non-crystalline Se₀.₅₇Te₀.₃₄Ta₀.₀₉ was studied in ML-r²SCAN+rVV10 (remark: a learned potential made the glass), where its Young's modulus equals 18.4 GPa.
Cr(110)/YAlO₃(001) was studied in ML-r²SCAN+rVV10 with HSE06 band edges, where its electron barrier equals 2.86 eV.